Properties predicted by machine learning for real and hypothetical materials (not simulated directly).

Ba2MnH6 in Fm-3m, #225 / ML-r2SCAN (remark: without LO-TO splitting) / top optical phonon 1510 cm⁻¹
Y2O2(O2) in C2/m / ML-r2SCAN (remark: without LO-TO splitting) / top optical phonon 910 cm⁻¹
K$_2$NiP in Cmcm / ML-r2SCAN+rVV10 (remark: without LO-TO splitting) / top optical phonon 410 cm⁻¹
NaTiOF$_3$ in Cmc2$_1$ / ML-r2SCAN (remark: without LO-TO splitting) / top optical phonon 879 cm⁻¹
Co$_3$Si$_2$O$_5$(OH)$_4$ in P1 / ML-r2SCAN+rVV10 (remark: without LO-TO splitting) / top optical phonon 3775 cm⁻¹
CuSc$_3$O$_5$ in P6$_3$/mmc / ML-r2SCAN (remark: without LO-TO splitting) / top optical phonon 746 cm⁻¹
Sr$_2$Pd$_2$Ag in Immm / ML-r2SCAN (remark: without LO-TO splitting) / top optical phonon 163 cm⁻¹
Ca$_3$AlN$_3$ in Pnma / ML-r2SCAN (remark: without LO-TO splitting) / top optical phonon 711 cm⁻¹
NaCrS$_2$F$_2$ in P2$_1$/m / ML-r2SCAN+U (remark: without LO-TO splitting) / top optical phonon 563 cm⁻¹
Sr3Sm4O9 in R3 / ML-r2SCAN (remark: without LO-TO splitting) / top optical phonon 608 cm⁻¹
MoO(OH) in Pmn2$_1$ / ML-r2SCAN+U (remark: without LO-TO splitting) / top optical phonon 2455 cm⁻¹
CoMoSe$_4$ in Cm / ML-r2SCAN+rVV10 (remark: without LO-TO splitting) / top optical phonon 336 cm⁻¹
Cs$_3$TaS$_4$ in Pnma / ML-r2SCAN+rVV10 (remark: without LO-TO splitting) / top optical phonon 446 cm⁻¹
CaMgHf2O6 in R-3, #148 / ML-r2SCANh (remark: without LO-TO splitting) / top optical phonon 692 cm⁻¹
Ba$_2$CoLa$_6$O$_{12}$ in R$\bar{3}$ / ML-r2SCAN+U (remark: without LO-TO splitting) / top optical phonon 564 cm⁻¹
Sr$_3$Lu$_4$O$_9$ in R3 / ML-r2SCAN (remark: without LO-TO splitting) / top optical phonon 662 cm⁻¹
Sc$_6$SbTe$_6$IrS in P2$_1$ / ML-r2SCAN (remark: without LO-TO splitting) / top optical phonon 312 cm⁻¹
ZnIn3 in I4/mmm / ML-r2SCAN (remark: without LO-TO splitting) / top optical phonon 140 cm⁻¹
RaSi(PO$_4$)$_2$ in C2/m / ML-r2SCAN (remark: without LO-TO splitting) / top optical phonon 1214 cm⁻¹
BiScV$_2$O$_8$ in P$\bar{3}$m1 / ML-r2SCAN (remark: without LO-TO splitting) / top optical phonon 956 cm⁻¹
CaGa$_2$S$_4$ in Fddd / ML-r2SCANh (remark: without LO-TO splitting) / top optical phonon 416 cm⁻¹
La$_3$Re$_5$O$_{22}$ in R$\bar{3}$ / ML-r2SCAN (remark: without LO-TO splitting) / top optical phonon 1018 cm⁻¹
MgAuF5 in Pban / ML-r2SCAN+U (remark: without LO-TO splitting) / top optical phonon 637 cm⁻¹
LaGaAlN$_3$ in Cc / ML-r2SCAN (remark: without LO-TO splitting) / top optical phonon 742 cm⁻¹